Estimates from a network trained on simulations for real and hypothetical materials.

1. AuCuK₂ (Amm2, no. 38): ML-r2SCAN estimated band gap 0.00 eV
2. La2AgAl2 (C2/m): ML-r2SCAN plasma frequency 2.27 eV
3. BaHgSnS4 (Ama2): ML-r²SCAN+rVV10 hole effective mass 1.24 m_0
4. non-crystalline Mg₄₀Fe₃₅Nb₁₃Ta₁₂: ML-r2SCAN (remark: a learned potential made the glass; the modulus is about 15% above a fully relaxed glass's) E 77 GPa